Q: What does ML-DFT-r2SCAN give for Cs2AlSe2I(114) (I-4m2)?
A: The surface energy is 0.16 J/m2.

Task: estimate the ML-DFT-r2SCAN result for Ca2LaMg2(100) (Cmcm).
Answer: surface energy 0.67 J/m2